ML-r2SCAN+rVV10 gives monoclinic H9C11IBrO2 (P2_1) a bulk modulus of 12.0 GPa.